Surrogate-model predictions (not calculations):

We ran ML-r2SCAN on Sr2Na2TeSeF2 (space group P4mm, No. 99) and found that its maximum energy harvesting figure of merit is 0.00 GPa.
We ran ML-r2SCAN on Y12TiO20 (space group I23, No. 197) and found that its maximum energy harvesting figure of merit is 2.99 GPa.
We ran ML-r²SCAN+rVV10 and r²SCAN on Ca3BeTeSe3 (space group P-43m) and found that its maximum energy harvesting figure of merit is 3.01 GPa.
We ran ML-r2SCAN on LiYCr2O8 (space group I-4m2) and found that its maximum energy harvesting figure of merit is 0.70 GPa.
We ran ML-r²SCAN+rVV10 and r²SCAN on InAl4As5 (space group Imm2, No. 44) and found that its maximum energy harvesting figure of merit is 0.00 GPa.
When BeSiP2 (space group I-42d) is calculated with ML-r2SCAN, the maximum energy harvesting figure of merit is 0.27 GPa.
We ran ML-r2SCAN on CaIn2ZrO6 (space group R3, No. 146) and found that its maximum energy harvesting figure of merit is 1.45 GPa.
We ran ML-r2SCAN on Zn2TeSe (space group P-4m2, No. 115) and found that its maximum energy harvesting figure of merit is 0.00 GPa.
When Ag2MnSiS4 (space group I-4, No. 82) is calculated with ML-r²SCAN and HSE06, the maximum energy harvesting figure of merit is 2.73 GPa.
When MgGa2Te4 (space group Pc) is calculated with ML-r²SCAN and HSE06, the maximum energy harvesting figure of merit is 0.09 GPa.
We ran ML-r2SCAN on Li2ZnGeTe2S2 (space group Fmm2, No. 42) and found that its maximum energy harvesting figure of merit is 0.60 GPa.
We ran ML-r2SCAN on In12SnO20 (space group I23) and found that its maximum energy harvesting figure of merit is 1.48 GPa.
When LiNbO3 (lithium niobate) (space group R3c, No. 161) is calculated with ML-r2SCAN, the maximum energy harvesting figure of merit is 45.54 GPa.
When MgLaCrO4 (space group P4122, No. 91) is calculated with ML-r²SCAN+U and HSE06, the maximum energy harvesting figure of merit is 0.13 GPa.
We ran ML-r²SCAN+rVV10 and r²SCAN on BeZnS2 (space group I-42d, No. 122) and found that its maximum energy harvesting figure of merit is 0.01 GPa.
When ZnCdS2 (space group Pmn21, No. 31) is calculated with ML-r²SCAN+rVV10 and r²SCAN, the maximum energy harvesting figure of merit is 1.45 GPa.
When Mg2P2O7 (magnesium pyrophosphate) (space group C2, No. 5) is calculated with ML-r2SCAN, the maximum energy harvesting figure of merit is 5.44 GPa.
We ran ML-r2SCAN on Li2ThF6 (space group P321) and found that its maximum energy harvesting figure of merit is 2.11 GPa.
When AuSF (space group P3m1) is calculated with ML-r²SCAN+rVV10 and r²SCAN, the maximum energy harvesting figure of merit is 0.98 GPa.
When BeAl2Te2Se2 (space group P1) is calculated with ML-r²SCAN+rVV10 and r²SCAN, the maximum energy harvesting figure of merit is 0.18 GPa.
We ran ML-r2SCAN on AgZn2PS4 (space group Pmn21, No. 31) and found that its maximum energy harvesting figure of merit is 0.68 GPa.
We ran ML-r2SCAN on CsSnP (space group P63mc) and found that its maximum energy harvesting figure of merit is 0.35 GPa.
We ran ML-r2SCAN on HgSrGe2As4 (space group I-4) and found that its maximum energy harvesting figure of merit is 2.36 GPa.
When Sr2ZnCu3O6 (space group Cmc21, No. 36) is calculated with ML-r2SCAN, the maximum energy harvesting figure of merit is 1.93 GPa.